Estimates for ideal, clean interfaces

* R-3m Sr3V2O8(0001) on Fm-3m NaCl(100): ML-estimated r2SCAN+rVV10 work of separation 0.44 J/m²
* KF(100)/Ba<sub>3</sub>SiO<sub>5</sub>(001): ML-estimated r2SCAN+rVV10 work of separation 0.42 J/m²
* Be(0001)/TiO<sub>2</sub>(110) (rutile type) stack: ML-estimated r2SCAN+rVV10 (remark: this method failed a lab check: a work of adhesion's change between two substrates) work of separation 1.71 J/m²
* AlGaAs<sub>2</sub>(100) [zincblende (110)]/LaGaO<sub>3</sub>(100): ML-estimated r2SCAN+rVV10 work of separation 2 J/m²
* NiAl(110)/PtAl(110): ML-estimated r2SCAN+rVV10 work of separation 3.12 J/m²
* In<sub>4</sub>Se<sub>3</sub>(010)/BaZrO<sub>3</sub>(110): ML-estimated r2SCAN+rVV10 work of separation 0.64 J/m²
* ThNi<sub>2</sub>(0001)/Al(100): ML-estimated r2SCAN+rVV10 work of separation 4.28 J/m²
* SrRuO<sub>3</sub>(010)/Bi<sub>2</sub>SiO<sub>5</sub>(100): ML-estimated r2SCAN+rVV10 (remark: this method failed a lab check: work of separation) work of separation 2.11 J/m²
* tetragonal YSi<sub>2</sub>(101)/Au(110): ML-estimated r2SCAN+rVV10 work of separation 2.79 J/m²
* Au(111)/Hf(0001): ML-estimated r2SCAN+rVV10 work of separation 3.92 J/m²
* Be(10-11)/Nd<sub>2</sub>O<sub>2</sub>Te(103): ML-estimated r2SCAN+rVV10 (remark: this method failed a lab check: work of separation) work of separation 1.28 J/m²
* TbN(100)/Ba<sub>3</sub>SiO<sub>5</sub>(001): ML-estimated r2SCAN+rVV10 work of separation 0.75 J/m²
* Ge(100)/MnTe(10-12): ML-estimated r2SCAN+rVV10 work of separation 1.11 J/m²
* Hf<sub>2</sub>N<sub>2</sub>S(0001)/Ag<sub>2</sub>SeO<sub>4</sub>(001): ML-estimated r2SCAN+rVV10 work of separation 1.19 J/m²
* Fm-3m Pb(100) on F-43m GaAs(100): ML-estimated r2SCAN+rVV10 (remark: this method failed a lab check: work of separation) work of separation 0.85 J/m²
* RuIn<sub>3</sub>(001)/BaS<sub>3</sub>(001): ML-estimated r2SCAN+rVV10 work of separation 1.29 J/m²
* NbP(001)/CuSe<sub>2</sub>(101): ML-estimated r2SCAN+rVV10 work of separation 3.4 J/m²
* Cr<sub>5</sub>B<sub>3</sub>(001)/BaCO<sub>3</sub>(101): ML-estimated r2SCAN+rVV10 (remark: this method failed a lab check: work of separation) work of separation 1.13 J/m²
* VTc(111)/Hf<sub>3</sub>Te<sub>2</sub>(001): ML-estimated r2SCAN+rVV10 work of separation 1.96 J/m²
* monoclinic Ga<sub>2</sub>O<sub>3</sub>(100)/MgMoN<sub>2</sub>(10-12): ML-estimated r2SCAN+rVV10 work of separation 1.18 J/m²
* Fm-3m Au(100) on Fm-3m Cu(110): ML-estimated r2SCAN+rVV10 work of separation 2.91 J/m²
* Ir<sub>3</sub>Si<sub>4</sub>(100)/HfGe<sub>2</sub>(010): ML-estimated r2SCAN+rVV10 work of separation 3.12 J/m²
* Sc(0001)/Mo-terminated A15-structured Mo<sub>3</sub>Si(110) stack: ML-estimated r2SCAN+rVV10 (remark: this method has passed no lab check, and failed one on pairs that react) work of separation 4.05 J/m²
* RuO<sub>2</sub>(110)/BaGeF<sub>6</sub>(11-20): ML-estimated r2SCAN+rVV10 (remark: this method failed a lab check: work of separation) work of separation 0.95 J/m²
* AgMg(110)/trigonal boria-structured B<sub>2</sub>O<sub>3</sub>(01−11) stack: ML-estimated r2SCAN+rVV10 (remark: this method failed a lab check: a work of adhesion's change between two substrates) work of separation 0.46 J/m²
* SrTiO<sub>3</sub>(100)/cubic GeTe(100): ML-estimated r2SCAN+rVV10 work of separation 0.6 J/m²
* Fd-3m LiGa(111) on Cmcm Pd3Te2(021): ML-estimated r2SCAN+rVV10 work of separation 1.83 J/m²
* P4/mmm MnGa(001) on Fm-3m Al(100): ML-estimated r2SCAN+rVV10 work of separation 4.17 J/m²
* Fd-3m Si(111) on Cccm SrGa2Te4(010): ML-estimated r2SCAN+rVV10 work of separation 0.84 J/m²
* P63/mmc InGaO3(0001) on Pnma GeS(100): ML-estimated r2SCAN+rVV10 work of separation 0.29 J/m²
* hexagonal CdS(10-10)/AgAuF<sub>4</sub>(112): ML-estimated r2SCAN+rVV10 work of separation 0.9 J/m²
* Ni<sub>3</sub>Se<sub>2</sub>(10-11)/Mo<sub>3</sub>Ga(110): ML-estimated r2SCAN+rVV10 work of separation 3.24 J/m²